| Crystal | Space group | Case | Theory | Remark | Formation energy with Fermi level at valence band top (charge +2) [eV] |
|---|---|---|---|---|---|
| monoclinic Ba5SrO6 | C2/m | La-on-Sr substitution, in the growth limit that most favours this defect | ML-r²SCAN with HSE06 band edges | further charges may be stable | -3.8 |
| orthorhombic Al4GeO4 | Cmc2_1 | O antisite on the Ge site, in the growth limit that most favours this defect | ML-r²SCAN with HSE06 band edges | further charges may be stable | 0.7 |
| tetragonal Cd3Mn2Te5 | I-4m2 | Te self-interstitial, in the growth limit that most favours this defect | ML-r²SCAN+rVV10 with HSE06 band edges | further charges may be stable | 1.1 |
| orthorhombic silver gallium disulfide (AgGaS2) | Pna2_1 | vacant S site, in the growth limit that most favours this defect | ML-r²SCAN with HSE06 band edges | further charges may be stable | -0.1 |
| Pb3ThTi2O9 | C2/c | N on O's site, in the growth that favours it most | ML-r²SCAN with HSE06 band edges | further charges may be stable | 1.6 |
| trigonal Mg2SeS | P3m1 | S self-interstitial, in the growth limit that most favours this defect | ML-r²SCAN+rVV10 with HSE06 band edges | further charges may be stable | 0.7 |
| orthorhombic copper(II) gallate (CuGa2O4) | Pna2_1 | Cu antisite on the Ga site, in the growth limit that most favours this defect | ML-r²SCAN with HSE06 band edges | further charges may be stable | 0.1 |
| triclinic C14H15N3O3 | P1 | N self-interstitial, in the growth limit that most favours this defect | ML-r²SCAN with HSE06 band edges | further charges may be stable | 1.5 |
| triclinic Ga27Sb26N | P1 | vacant Sb site, in the growth limit that most favours this defect | ML-r²SCAN with HSE06 band edges | further charges may be stable | 2.6 |
| CaSi4O9 | P-6c2 | interstitial Si, in the growth that favours it most | ML-r²SCAN with HSE06 band edges | further charges may be stable | -2.9 |
| tetragonal aluminium monoxycarbide (Al2CO) | P-4m2 | C antisite on the O site, in the growth limit that most favours this defect | ML-r²SCAN with HSE06 band edges | further charges may be stable | 2.7 |
| triclinic Fe7Ta3O18 | P1 | vacant Fe site, in the growth limit that most favours this defect | ML-r²SCAN with HSE06 band edges | further charges may be stable | 1.2 |